Approximate values: calculated results with some random noise added.

When a bilayer with CaI2 on top of PtSe2 is treated with approximate r2SCAN+rVV10 with HSE06 band edges, the barrier height for electrons going from the bottom layer to the top layer is 1.7 eV.
Within the approximate hybrid DFT (HSE06) approximation, the Eb (neutral pair from neutral constituents, positive = bound) for a defect pair of a Ge-on-Ga substitution and a Be-on-Ga substitution (Ge_Ga–Be_Ga) in monoclinic gallium oxide takes the value about 3.8 eV.
For the barrier height for electrons going from the substrate to the film of P21/c ZrO2(11-1) on Fm-3m Tl2PtCl6(100), approximate r2SCAN+rVV10 with HSE06 band edges yields about 1.44 eV.
Approximate hybrid DFT (HSE06) puts the migration barrier for 3D diffusion for Ge hopping between interstitial positions in diamond-cubic silicon (+2 charge state) (remark: In r2SCAN, at the highest saddle, a mostly empty level lies below the host's valence edge, so the defect may not quite hold this charge there) at about 1.21 eV.
The short answer is that the approximate DFT (r2SCAN) migration barrier for 3D diffusion for vacancy-assisted diffusion of substitutional Ge on W sites in bcc tungsten is 2.19 eV.
Note on the B-for-Si substitution in layer 3 of a-Ti0.33(Si,Ge)0.67/Si0.5Ge0.5 interface sample 3 (site 1, NN: 1 Ge + 3 Si): electron injection barrier shift with approximate r2SCAN (VASP, relaxed) is 0.96 eV.
The approximate hybrid DFT (HSE06) number for the Eb (n-type limit, EF = Ec, positive = bound) of a defect pair of a B-on-Ga substitution and a B-on-Ga substitution (B_Ga–B_Ga) in wurtzite gallium nitride (P63mc) is about -0.79 eV.
If you need the barrier height for electrons going from the bottom layer to the top layer for a bilayer with PdSe2 on top of PtS2, approximate r2SCAN+rVV10 with HSE06 band edges gives about 0.20 eV.
Property: electron injection barrier shift; system: the amorphous Ti0.33(Si,Ge)0.67 contact to Si0.5Ge0.5 with Ge replaced by As at film site 5 (neighbouring atoms 5 Ti, 1 Ge and 1 Si, sample 2); approximate r2SCAN (VASP, unrelaxed, k points: 4) value: -0.2 eV.
For the energy on the substitutional site in the interior of Si relative to the main interface site of substitutional Tl on Ge or Si sites at the Si0.75Ge0.25/Si(110) interface (at a coverage of 1.19 × 10¹⁴ atoms cm⁻²) (remark: the alloy is an ordered stand-in), approximate hybrid DFT (HSE06) yields 0.11 eV.
The table lists the approximate hybrid DFT (HSE06) maximum saddle-point energy of jumps in which the solute moves for vacancy-assisted diffusion of substitutional Se on Si sites in diamond-cubic silicon (+1 charge state, unpaired electrons: 1) (remark: The lowest form's or the saddle's largest moves, in the smaller cell and then in HSE06, add up to over 0.8 Å, so HSE06's value is less sure) as about 1.4 eV.
If approximate r2SCAN (Ansatz, on a learned potential's structure, mesh ang: 32) is used for a Σ3(112) grain boundary in W with C in hole 1, the resulting mean segregation energy ΔE_seg per point defect is about -1.68 eV.
Approximate DFT (r2SCAN) predicts the migration barrier for 3D diffusion for vacancy-assisted diffusion of substitutional La on In sites in bixbyite indium oxide (-3 charge state) to be 2.41 eV.
Note on substitutional S on the Ge site at the GaAs/Ge(110) interface (at a coverage of 1.46 × 10¹⁴ atoms cm⁻²) (remark: another sort of site lies lower): energy on the substitutional site in the first atomic layer of Ge relative to the main interface site with approximate hybrid DFT (HSE06) is about 0.00 eV.
At the approximate PBE0 level, the transition level ε(2+/1+) measured from the VBM for a Sc-site vacancy (V_Sc) in cubic scandium oxide (Ia-3) (remark: the host may rearrange around v_Sc(+2); the host may rearrange around v_Sc(+1); a lower state of v_Sc(+2) may be missing) is about 1.37 eV.
Density functional theory with approximate DFT (r2SCAN) puts the ΔG_seg (bulk → GB) for Rh solute in Ti at 800 K at -0.55 eV.
Entry for a defect pair of a H interstitial and a P-on-N substitution (H_i–P_N) in wurtzite gallium nitride (P63mc): approximate hybrid DFT (HSE06) transition level ε(1+/1-) measured from the VBM = 2.61 eV.
The approximate DFT (r2SCAN) data give the ΔG_seg (bulk → GB) for Re in Rh at 500 K as -0.18 eV.
